Predictions of a model fitted to DFT for materials that may not exist (not first-principles results):

We ran ML-r2SCAN meta-GGA on PtLa2CaBa (space group P4/mmm) and found that its mean ε2 over 800–2500 nm (interband only, no Drude term) is 29.3.
We ran ML-r2SCAN meta-GGA on Ga3Al6Y4As (space group Pm-3m) and found that its mean ε2 over 800–2500 nm (interband only, no Drude term) is 44.4.
When Nb2RhAu (space group P4/mmm) is calculated with ML-r2SCAN meta-GGA, the mean ε2 over 800–2500 nm (interband only, no Drude term) is 44.5.
When Sn6Au2Rh (space group Immm) is calculated with ML-r2SCAN meta-GGA, the mean ε2 over 800–2500 nm (interband only, no Drude term) is 43.1.
We ran ML-r2SCAN meta-GGA on Mo3Co2Cr3 (space group Pnma) and found that its mean ε2 over 800–2500 nm (interband only, no Drude term) is 60.7.
We ran ML-r²SCAN+rVV10 on La6As5Ge (space group C2/m) and found that its mean ε2 over 800–2500 nm (interband only, no Drude term) is 10.4.
We ran ML-r²SCAN+rVV10 on Y5GeS4 (space group I4/m) and found that its mean ε2 over 800–2500 nm (interband only, no Drude term) is 4.6.
When Zn2Pd4CuY (space group R-3m) is calculated with ML-r2SCAN meta-GGA, the mean ε2 over 800–2500 nm (interband only, no Drude term) is 33.1.
When Pd8Ga2Te (space group C2/m) is calculated with ML-r2SCAN meta-GGA, the mean ε2 over 800–2500 nm (interband only, no Drude term) is 37.0.
When Ga2Zn2La (space group Pbcm) is calculated with ML-r2SCAN meta-GGA, the mean ε2 over 800–2500 nm (interband only, no Drude term) is 32.7.
When Ga3InSc (space group I-4m2) is calculated with ML-r2SCAN meta-GGA, the mean ε2 over 800–2500 nm (interband only, no Drude term) is 48.7.
When AuGaIn2Zn (space group P2_1/m) is calculated with ML-r²SCAN+rVV10, the mean ε2 over 800–2500 nm (interband only, no Drude term) is 75.6.
We ran ML-r2SCAN meta-GGA on CoRuAs (space group P-62m) and found that its mean ε2 over 800–2500 nm (interband only, no Drude term) is 37.7.
When Co5Ti4Zn (space group P4/mmm) is calculated with ML-r2SCAN meta-GGA, the mean ε2 over 800–2500 nm (interband only, no Drude term) is 21.3.
We ran ML-r2SCAN meta-GGA on Ta2V3B6 (space group Cmmm) and found that its mean ε2 over 800–2500 nm (interband only, no Drude term) is 39.0.
We ran ML-r2SCAN meta-GGA on Ag4Mg2YLa (space group P-3m1) and found that its mean ε2 over 800–2500 nm (interband only, no Drude term) is 29.6.